README: all listed values are machine-learned estimates of what the stated method would give and should not be cited as calculations or measurements. Some random noise has been added.

Property: pair binding energy for neutral defects (energy released on pairing); system: a Ga-for-B substitution paired with a B vacancy in c-boron nitride; ML-HSE value: about 1.6 eV.
The value we adopt for the ML-r²SCAN+rVV10 relaxed interfacial work of separation of W(110)/polar orthorhombic hafnia-type ZrO<sub>2</sub>(110) with 1.0e15 N atoms per square centimetre between film and substrate (remark: this method failed a lab check: a work of adhesion's change between two substrates) is about 1.4 J/m2.
Property: association energy (neutral pair from neutral constituents, energy cost of separating the pair); system: a vacancy of Si next to Ag on Si's site in diamond cubic Si (Fd-3m); ML-HSE value: 2.3 eV.
ML-HSE | diamond cubic Si (Fd-3m) containing an interstitial O atom attached to a cluster of one Zn substituted next to a vacancy | neutral-interstitial binding energy | about 2.4 eV
The relaxed work of separation for a layer of AgMg(110) on a substrate of N-terminated Ta<sub>2</sub>N(11-21) with 5.9e14 atoms/cm² of H sandwiched between them (remark: this method has passed no lab check, and failed one on pairs that react), according to ML-r²SCAN+rVV10, is 1.6 J/m2.
The ML-r²SCAN+rVV10 prediction for the film-substrate work of separation (including relaxation, with the impurity remaining on the surface where it is more stable) of In(101) on Al-terminated Ta<sub>2</sub>AlC(0001) with 7.2 atoms/nm² of F where the two meet (remark: this method has passed no lab check, and failed one on pairs that react) is 1.3 J/m2.
In ML-r²SCAN, the dopant segregation energy (best interface site relative to the semiconductor interior, negative if the interface is preferred) associated with the Ca<sub>5</sub>Si<sub>3</sub>/Ge(111) heterointerface hosting Nb at an interstitial site (remark: an idealized interface) is -1.0 eV.
For a single Zn atom replacing Si at the junction of Lu and Si(111) (remark: an idealized interface), ML-r²SCAN gives the segregation energy (negative when the best interface site is more stable than a site inside the semiconductor) as about -2.2 eV.
The ML-HSE value of the binding energy (positive if they attract) (between neutral defects) for a W interstitial next to a Ni atom occupying a Sc lattice site in C-type scandium sesquioxide is 4.1 eV.
In ML-r²SCAN, the solute segregation energy (energy with the dopant at its preferred interface site less that with it in the semiconductor) associated with the Sc interstitial at an interface site in the WGe<sub>2</sub> (MoSi2 type)/Si(111) stack (remark: an idealized interface) is -2.13 eV.
Modelling the Ni_Ge-Na_i associate in rutile GeO2 with ML-HSE, one finds that the binding energy (> 0 is attractive) for neutral defects is 3.44 eV.
What does ML-HSE give for the binding energy (positive if they attract) (between neutral defects) of the F(Te)-Au(Cd) complex in zinc-blende cadmium(II) telluride (F-43m)? 1.6 eV.
The ML-HSE functional places the association energy (energy cost of separating the pair) for neutral defects for La on Ge's site next to interstitial Au in zinc-blende SiGe (F-43m, an ordered alloy) at 2.2 eV.
In the ML-r²SCAN description of Re(0001) in contact with baddeleyite-type ZrO<sub>2</sub>(-111) across an interface containing 8.3e14 H atoms per square centimetre (remark: not checked against measurements), the interfacial work of separation is 0.61 J/m2.
The ML-r²SCAN value of the bulk-to-interface segregation energy for the Ga_Si substitutional defect at the plane of contact between Os and Si(001) (remark: an idealized interface) is -1.2 eV.
Next is In(101) in contact with MoSi-terminated Mo<sub>3</sub>Si(001) across an interface containing 9.3 atoms of Zr per square nanometre (remark: not checked against measurements), where ML-r²SCAN puts the separation energy per unit area (after relaxation, impurity kept on the side that minimizes the energy) at 2.50 J/m2.
